Surrogate-model predictions

bcc Ta (100)/hexagonal Dy (10$\bar{1}$0); surrogate r2SCAN+rVV10; work of separation: 2.9 J m-2
Ga(010) on CaCO3(10−14) (calcite structure); surrogate r2SCAN+rVV10 (remark: this method failed a lab check: a work of adhesion's change between two substrates); work of separation: 0.48 J m-2
film of Pt$_3$Sn (111) on Co-terminated CoSi (111); surrogate r2SCAN+rVV10 (remark: this method has passed no lab check, and failed one on pairs that react); work of separation: 3.07 J m-2
I4/mmm MoSi2(110) on Pnma BaCu2S2(001); surrogate r2SCAN+rVV10 (remark: this method failed a lab check: work of separation); work of separation: 2.08 J m-2
hexagonal Ta$_4$AlC$_3$ (0001)/tetragonal BaAu$_2$O$_4$ (110); surrogate r2SCAN+rVV10 (remark: this method failed a lab check: work of separation); work of separation: 4.41 J m-2
cubic HfRu (110)/cubic CeO$_2$ (111); surrogate r2SCAN+rVV10 (remark: this method failed a lab check: work of separation); work of separation: 2.57 J m-2
TiO$_2$ (100) (P4$_2$/mnm)/trigonal TiS$_2$ (0001); surrogate r2SCAN+rVV10; work of separation: 0.25 J m-2
rhombohedral CuAlO$_2$ (01$\bar{1}$2)/1:2 ordered perovskite Ba$_3$MgNb$_2$O$_9$ (10$\bar{1}$2); surrogate r2SCAN+rVV10; work of separation: 1.27 J m-2
orthorhombic FeAl$_3$Si$_2$ (001)/cubic TaN (100); surrogate r2SCAN+rVV10; work of separation: 2.68 J m-2
zircon-type GdVO$_4$ (100)/half-Heusler LiZnN (110); surrogate r2SCAN+rVV10; work of separation: 0.92 J m-2
film of Ce (001) on tetragonal zirconia-type ZrO$_2$ (001); surrogate r2SCAN+rVV10 (remark: this method failed a lab check: a work of adhesion's change between two substrates); work of separation: 1.89 J m-2
R-3 CaPdF6(01-12) on Fm-3m Li2O(111); surrogate r2SCAN+rVV10; work of separation: 0.89 J m-2